Machine-learning estimates, not calculations

| Crystal | Theory | Remark | Work of separation [J/m^2] |
|---|---|---|---|
| tetragonal TiAl3(001)/cubic Yb(100) | surrogate r²SCAN+rVV10 | - | 2.2 |
| orthorhombic CrB(010)/tetragonal V5Si3(100) | surrogate r²SCAN+rVV10 | - | 5.1 |
| Ta(110) on Al2SiO5(001) (andalusite structure) | surrogate r²SCAN+rVV10 | this method failed a lab check: a work of adhesion's change between two substrates | 1.6 |
| I4/mcm Ta2Si(101) on I4/mmm K2MgH4(001) | surrogate r²SCAN+rVV10 | this method failed a lab check: work of separation | 0.9 |
| hexagonal ScB2(0001)/wurtz-stannite Cu2HgSiSe4(110) | surrogate r²SCAN+rVV10 | this method failed a lab check: work of separation | 2.5 |
| cubic Co2MnSi(111)/cubic Li2Te(111) | surrogate r²SCAN+rVV10 | this method failed a lab check: work of separation | 1.2 |
| orthorhombic InS(100)/tetragonal Sr3Ti2O7(001) | surrogate r²SCAN+rVV10 | - | 0.4 |
| Fm-3m TaN(100) on Imm2 Cu2SnTe3(010) | surrogate r²SCAN+rVV10 | - | 1 |
| cubic LaN(100)/cubic LiCl(100) | surrogate r²SCAN+rVV10 | - | 0.8 |
| Pnma IrSi(010) on P-3m1 CaMg2Sb2(0001) | surrogate r²SCAN+rVV10 | this method failed a lab check: work of separation | 1.5 |
| cubic V3Si(100)/orthorhombic Ag3Sn(001) | surrogate r²SCAN+rVV10 | - | 2.6 |
| cubic PbS(110)/tetragonal AgLaOS(102) | surrogate r²SCAN+rVV10 | - | 0.7 |
| C15 YRh2(111)/rhombohedral Al2O3(0001) | surrogate r²SCAN+rVV10 | this method failed a lab check: work of separation | 2.4 |
| rhombohedral Zr3O(11-23)/orthorhombic Y4C5(010) | surrogate r²SCAN+rVV10 | - | 3.5 |
| WC-type ZrTe(10-10)/β-Mg2V2O7(001) | surrogate r²SCAN+rVV10 | this method failed a lab check: work of separation | 0.4 |
| Fm-3m PtIn2(110) on Cmcm ScGe(010) | surrogate r²SCAN+rVV10 | - | 1.7 |
| hexagonal Hf(0001)/cubic LaRh2(100) | surrogate r²SCAN+rVV10 | - | 4.1 |
| hexagonal TaB2(10-12)/zinc-blende ZnTe(110) | surrogate r²SCAN+rVV10 | this method failed a lab check: work of separation | 1.5 |
| TiO2(001) (anatase structure) covered by Al3Sc(111) | surrogate r²SCAN+rVV10 | this method failed a lab check: a work of adhesion's change between two substrates | 1.6 |
| cubic C(110)/stannite Cu2CdGeTe4(110) | surrogate r²SCAN+rVV10 | - | 1.5 |
| Pd(111) on ZrSi(210) (FeB structure) | surrogate r²SCAN+rVV10 | this method has passed no lab check, and failed one on pairs that react | 4 |
| bcc Cr(100)/rhombohedral Bi4Se3(0001) | surrogate r²SCAN+rVV10 | - | 2.3 |
| Im-3m V(111) on P42/mnm TiO2(101) | surrogate r²SCAN+rVV10 | this method failed a lab check: work of separation | 3.6 |
| cubic DyH2(111)/tetragonal SrS2(001) | surrogate r²SCAN+rVV10 | this method failed a lab check: work of separation | 1.8 |